# Predictions of a model fitted to DFT for possibly hypothetical materials

LaCuIn5 (P4/mmm, #123) by ML-r²SCAN => imaginary part of the relative permittivity at 633 nm 22.6
CdZnAsI (R3m, #160) by ML-r2SCAN+rVV10 => effective mass of holes in the c direction 2.93 m0
Ce3Y25Np2S30 (C2/m, #12), (131) slab by ML-r²SCAN => average surface stress (fxx + fyy)/2 (positive in tension) 1.44 N/m
ScMg2Cr3S8 (R-3m) by ML-r2SCAN and HSE06 => strongest infrared line wavenumber 315 cm⁻¹